At the ML-r²SCAN with HSE06 band edges level, Al incorporated on the Mg sublattice in hexagonal Mg<sub>3</sub>BN<sub>3</sub> (No. 194) (in the growth environment that most promotes this defect) (remark: further charges may be stable) shows an E<sub>form</sub> at the VBM (q = -1) of 3.96 eV.
At the ML-r²SCAN with HSE06 band edges level, Pd on Ga's site in CdGa4As4S (R3m) (in the growth that favours it most) (remark: further charges may be stable) shows an E<sub>form</sub> at the VBM (q = -1) of 2.51 eV.
According to ML-r²SCAN with HSE06 band edges, an interstitial H atom in hexagonal Dy<sub>3</sub>CuGeSe<sub>7</sub> (No. 173) (in the growth environment that most promotes this defect) (remark: further charges may be stable) has an E<sub>form</sub> at the VBM (q = -1) of 3.23 eV.
At the ML-r²SCAN+rVV10 with HSE06 band edges level, an interstitial H atom in monoclinic ordered MgSnAs<sub>1.5</sub>P<sub>0.5</sub> (No. 5) (in the growth environment that most promotes this defect) (remark: further charges may be stable) shows an E<sub>form</sub> at the VBM (q = -1) of 3.01 eV.
According to ML-r²SCAN with HSE06 band edges, an interstitial H atom in trigonal Ra<sub>3</sub>(AsO<sub>4</sub>)<sub>2</sub> (No. 164) (in the growth environment that most promotes this defect) (remark: further charges may be stable) has an E<sub>form</sub> at the VBM (q = -1) of 5.58 eV.
According to ML-r²SCAN+rVV10 with HSE06 band edges, Li incorporated on the Zn sublattice in tetragonal ordered Mg<sub>0.5</sub>Zn<sub>0.5</sub>Se (No. 122) (in the growth environment that most promotes this defect) (remark: further charges may be stable) has an E<sub>form</sub> at the VBM (q = -1) of 1.64 eV.
At the ML-r²SCAN+rVV10 with HSE06 band edges level, a vacancy on the Se sublattice in rhombohedral BaInSbSe (No. 160) (in the growth environment that most promotes this defect) (remark: further charges may be stable) shows an E<sub>form</sub> at the VBM (q = -1) of 2.35 eV.
At the ML-r²SCAN with HSE06 band edges level, an interstitial H atom in rhombohedral ZnAlPSe (No. 160) (in the growth environment that most promotes this defect) (remark: further charges may be stable) shows an E<sub>form</sub> at the VBM (q = -1) of 3.64 eV.
According to ML-r²SCAN+rVV10 with HSE06 band edges, Si incorporated on the Se sublattice in orthorhombic BaSeS<sub>3</sub> (No. 62) (in the growth environment that most promotes this defect) (remark: further charges may be stable) has an E<sub>form</sub> at the VBM (q = -1) of 3.91 eV.
According to ML-r²SCAN with HSE06 band edges, N incorporated on the O sublattice in orthorhombic YB<sub>3</sub>O<sub>6</sub> (No. 72) (in the growth environment that most promotes this defect) (remark: further charges may be stable) has an E<sub>form</sub> at the VBM (q = -1) of 5.10 eV.
According to ML-r²SCAN+rVV10 with HSE06 band edges, Cr incorporated on the Ga sublattice in orthorhombic BaFeGaO<sub>4</sub> (No. 36) (in the growth environment that most promotes this defect) (remark: further charges may be stable) has an E<sub>form</sub> at the VBM (q = -1) of 5.06 eV.
At the ML-r²SCAN with HSE06 band edges level, Ge on P's site in Ag2P3 (C2/m) (in the growth that favours it most) (remark: further charges may be stable) shows an E<sub>form</sub> at the VBM (q = -1) of 1.14 eV.
At the ML-r²SCAN with HSE06 band edges level, a vacancy on the Cd sublattice in monoclinic ordered Mg<sub>0.75</sub>Cd<sub>0.25</sub>O (No. 8) (in the growth environment that most promotes this defect) (remark: further charges may be stable) shows an E<sub>form</sub> at the VBM (q = -1) of 5.48 eV.
At the ML-r²SCAN with HSE06 band edges level, Si incorporated on the B sublattice in dolomite-type MgSn(BO<sub>3</sub>)<sub>2</sub> (in the growth environment that most promotes this defect) (remark: further charges may be stable) shows an E<sub>form</sub> at the VBM (q = -1) of 8.63 eV.
According to ML-r²SCAN with HSE06 band edges, Se on S's site in Cu2S (P43212) (in the growth that favours it most) (remark: further charges may be stable) has an E<sub>form</sub> at the VBM (q = -1) of 2.53 eV.
According to ML-r²SCAN with HSE06 band edges, a vacancy on the O sublattice in rhombohedral BaZn(CO<sub>3</sub>)<sub>2</sub> (No. 148) (in the growth environment that most promotes this defect) (remark: further charges may be stable) has an E<sub>form</sub> at the VBM (q = -1) of 7.00 eV.
At the ML-r²SCAN+rVV10 with HSE06 band edges level, N incorporated on the S sublattice in cubic Ag<sub>3</sub>NbS<sub>4</sub> (No. 215) (in the growth environment that most promotes this defect) (remark: further charges may be stable) shows an E<sub>form</sub> at the VBM (q = -1) of 4.24 eV.
At the ML-r²SCAN with HSE06 band edges level, B incorporated on the Si sublattice in monoclinic ordered TiPtSn<sub>0.5</sub>Si<sub>0.5</sub> (No. 6) (in the growth environment that most promotes this defect) (remark: further charges may be stable) shows an E<sub>form</sub> at the VBM (q = -1) of 3.34 eV.
At the ML-r²SCAN with HSE06 band edges level, antisite Gd on the B sublattice in rhombohedral GdB<sub>3</sub>O<sub>6</sub> (No. 146) (in the growth environment that most promotes this defect) (remark: further charges may be stable) shows an E<sub>form</sub> at the VBM (q = -1) of 9.39 eV.
At the ML-r²SCAN+rVV10 with HSE06 band edges level, a Bi interstitial in trigonal Sr<sub>2</sub>CaBi<sub>2</sub> (No. 164) (in the growth environment that most promotes this defect) (remark: further charges may be stable) shows an E<sub>form</sub> at the VBM (q = -1) of 2.37 eV.
According to ML-r²SCAN with HSE06 band edges, F incorporated on the S sublattice in tetragonal ordered Mg<sub>0.5</sub>Cd<sub>0.5</sub>S (No. 115) (in the growth environment that most promotes this defect) (remark: further charges may be stable) has an E<sub>form</sub> at the VBM (q = -1) of 4.47 eV.
At the ML-r²SCAN with HSE06 band edges level, F on S's site in IrSiS (P21/c) (in the growth that favours it most) (remark: further charges may be stable) shows an E<sub>form</sub> at the VBM (q = -1) of 4.19 eV.
At the ML-r²SCAN+rVV10 with HSE06 band edges level, Cr incorporated on the Ga sublattice in cubic ordered Ga<sub>0.875</sub>Al<sub>0.125</sub>P (No. 216) (in the growth environment that most promotes this defect) (remark: further charges may be stable) shows an E<sub>form</sub> at the VBM (q = -1) of 2.68 eV.
At the ML-r²SCAN with HSE06 band edges level, antisite Cd on the Se sublattice in cubic Cd<sub>3</sub>BeSe<sub>4</sub> (No. 215) (in the growth environment that most promotes this defect) (remark: further charges may be stable) shows an E<sub>form</sub> at the VBM (q = -1) of 4.40 eV.
At the ML-r²SCAN with HSE06 band edges level, a vacancy on the S sublattice in triclinic Zr<sub>8</sub>S<sub>3</sub>N<sub>8</sub>O (No. 1) (in the growth environment that most promotes this defect) (remark: further charges may be stable) shows an E<sub>form</sub> at the VBM (q = -1) of 4.74 eV.
At the ML-r²SCAN+rVV10 with HSE06 band edges level, an interstitial H atom in monoclinic Mg<sub>2</sub>ZnS<sub>3</sub> (No. 9) (in the growth environment that most promotes this defect) (remark: further charges may be stable) shows an E<sub>form</sub> at the VBM (q = -1) of 4.51 eV.
At the ML-r²SCAN with HSE06 band edges level, Sb incorporated on the Sn sublattice in orthorhombic SrSnS<sub>3</sub> (No. 62) (in the growth environment that most promotes this defect) (remark: further charges may be stable) shows an E<sub>form</sub> at the VBM (q = -1) of 1.69 eV.
According to ML-r²SCAN with HSE06 band edges, Co incorporated on the Mg sublattice in monoclinic BiMgVO<sub>5</sub> (No. 14) (in the growth environment that most promotes this defect) (remark: further charges may be stable) has an E<sub>form</sub> at the VBM (q = -1) of 4.01 eV.
At the ML-r²SCAN+rVV10 with HSE06 band edges level, a vacancy on the Ra sublattice in trigonal Ra<sub>2</sub>CaSe<sub>3</sub> (No. 164) (in the growth environment that most promotes this defect) (remark: further charges may be stable) shows an E<sub>form</sub> at the VBM (q = -1) of 2.72 eV.
According to ML-r²SCAN+rVV10 with HSE06 band edges, As on Ge's site in GeS2 (P42/nmc) (in the growth that favours it most) (remark: further charges may be stable) has an E<sub>form</sub> at the VBM (q = -1) of 2.44 eV.
According to ML-r²SCAN with HSE06 band edges, a vacancy on the Mg sublattice in tetragonal AgCuMgSiTe<sub>4</sub> (No. 82) (in the growth environment that most promotes this defect) (remark: further charges may be stable) has an E<sub>form</sub> at the VBM (q = -1) of 1.45 eV.
According to ML-r²SCAN with HSE06 band edges, a vacancy on the O sublattice in monoclinic HfSi<sub>2</sub>O<sub>6</sub> (No. 15) (in the growth environment that most promotes this defect) (remark: further charges may be stable) has an E<sub>form</sub> at the VBM (q = -1) of 7.53 eV.